Estimates from a network trained on simulations for real and hypothetical materials

Crystal; Space group; Functional; RMS Fermi velocity [×10⁵ m/s]
Ga2Ir3Ru3Y6; Pm-3m, cubic; ML-r²SCAN; 4.38
Ni4Te4PdSe6; P-3m1; ML-r2SCAN+rVV10; 4.58
Au16PdY2; R3m, rhombohedral; ML-r²SCAN; 6.26
BaBiSn2; P4/mmm; ML-r²SCAN; 9.3
Hf2MoAl3; R-3m; ML-r²SCAN; 3.88
MgPdZn4; Pmma; ML-r²SCAN; 9.9
Ag3Au4In5Si15Y; Cc, monoclinic; ML-r²SCAN; 4.91
Ag3Au2; Cmmm; ML-r²SCAN; 12.9
CuLaRhZn; P2/m, monoclinic; ML-r2SCAN+rVV10; 4.88
FSr3Zn3; Cmcm, orthorhombic; ML-r²SCAN; 3.91
PY2Zn3; P6_3/mmc, hexagonal; ML-r²SCAN; 3.93
BiIr6Sn5; P31m, trigonal; ML-r²SCAN; 7.16
Sc2Mo3Sn; R-3m; ML-r²SCAN; 3.56
Be12CoCuIrLaTi2; I-4m2, tetragonal; ML-r²SCAN; 2.52
Ba6Nd10Sc15Ag3Ir6; Cm; ML-r²SCAN; 1.64
Au10CaPd30Si8Sr3; Pm, monoclinic; ML-r²SCAN; 4.81
PdTe2VY4; P2/m, monoclinic; ML-r2SCAN+rVV10; 2.51
Ce3GeN6; Cmc2_1, orthorhombic; ML-r²SCAN; 0.700
Ba3RhZn; Pmmn; ML-r2SCAN+rVV10; 3.38
Al8Au7MgZn; P4/mbm, tetragonal; ML-r²SCAN; 8.6
Ga4La2PtZr3; P-4m2, tetragonal; ML-r²SCAN; 2.77
Au6Ba2La3SrZn6; I-4, tetragonal; ML-r²SCAN; 3.21
Bi2Sc6Sn11Te17; P6_3/mmc, hexagonal; ML-r2SCAN+rVV10; 3.98
Sr5HfIn6Pd2Rh; C2; ML-r²SCAN; 3.69
Ag2Ba7Cu16Mg14Sr; I4mm, tetragonal; ML-r²SCAN; 4.63
CuOY3; Pnma, orthorhombic; ML-r²SCAN; 2.34
Al2CuFeHo2Rh2; P-4m2, tetragonal; ML-r²SCAN; 3.39
AlLa2Rh2; Immm, orthorhombic; ML-r²SCAN; 4.01
CoRuS4; P21/c; ML-r²SCAN; 2.46
Rh3SiZr2; C2/c, monoclinic; ML-r²SCAN; 3.43
AuGa4Pd; Cmcm, orthorhombic; ML-r²SCAN; 9.4
Tc2NiAl; P4/mmm; ML-r²SCAN; 4.32